Properties predicted by machine learning for materials that may not exist.

ML-r2SCAN run on RbGaH2 (Pnma) finished: shear modulus = 11.2 GPa
ML-r2SCAN run on TcAu15Sn16As24N8 (P1) finished: shear modulus = 24.0 GPa
ML-r2SCAN run on Ca2Pt4Al3 (Cmce) finished: shear modulus = 42.8 GPa
ML-r2SCAN run on Sr5Ag2In (I4/mcm) finished: shear modulus = 11.6 GPa